A fitted model's guesses for materials that may not exist:

We ran ML-r2SCAN+rVV10 on NiAl(110) on CaCO3(10−14) (calcite structure) (remark: this method failed a lab check) and found that its work of separation is 0.60 J/m². When a Ho contact to β-Ga2O3(100) is calculated with ML-r2SCAN with HSE06 band edges (remark: this method failed a lab check; 4f levels left out), the electron barrier is 0.06 eV. When Cd3Sc on amorphous ZrO2 is calculated with ML-r2SCAN (remark: a learned potential made the glass; this method failed a lab check), the effective work function is 3.63 eV. When TiBe2SnAs4 (Cm) is calculated with ML-r2SCAN+rVV10 (remark: without LO-TO splitting), the top optical phonon is 529 cm⁻¹. When SrCa2PN (P4/mmm) is calculated with ML-r2SCAN, the predicted band gap is 0.71 eV. When PtV2Si (Fm-3m) is calculated with ML-r2SCAN, the energy of formation is -0.55 eV per atom. When S on Cl's site in YSCl (Pmmn) (in the growth that favours it most) is calculated with ML-r2SCAN+rVV10 with HSE06 band edges (remark: further charges may be stable), the formation energy with Fermi level in mid gap is 0.70 eV. We ran ML-r2SCAN on a Ra4TiO6(11-20) slab (R-3c) and found that its ionization potential is 3.00 eV.